At the ML-DFT-r2SCAN level, TlPbOI (space group C2/m, No. 12) shows an electron polaron mass of 0.46 m_e.

According to ML-r2SCAN+rVV10 and r2SCAN, Ga5P3O3 (space group Pmm2, No. 25) has an electron polaron mass of 0.281 m_e.

According to ML-r2SCAN+rVV10 and r2SCAN, Gd12Ge4Te9Se2S11 (space group P21/c) has an electron polaron mass of 0.88 m_e.

At the ML-DFT-r2SCAN level, Ba3Zn5Sc2O11 (space group P222) shows an electron polaron mass of 0.66 m_e.

At the ML-DFT-r2SCAN level, AgTbSe2 (space group R-3m) shows an electron polaron mass of 0.82 m_e.

At the ML-DFT-r2SCAN level, KNbTeO6 (space group Ima2, No. 46) shows an electron polaron mass of 2.06 m_e.

At the ML-r2SCAN+U level, Nb4AlCo3Cu8O24 (space group Amm2, No. 38) shows an electron polaron mass of 2.44 m_e.

At the ML-r2SCAN+rVV10 and r2SCAN level, Sr2OS (space group P4/nmm, No. 129) shows an electron polaron mass of 0.79 m_e.

At the ML-DFT-r2SCAN level, Zn2ZrO4 (space group C2/m, No. 12) shows an electron polaron mass of 0.65 m_e.

According to ML-DFT-r2SCAN, strontium pyroarsenate (Sr2As2O7) (space group P-1, No. 2) has an electron polaron mass of 0.93 m_e.

According to ML-r2SCAN+rVV10 and r2SCAN, Ag2CdGeTe3Se (space group Cm, No. 8) has an electron polaron mass of 0.069 m_e.

According to ML-DFT-r2SCAN, Sb4MgO9 (space group Pmma, No. 51) has an electron polaron mass of 1.01 m_e.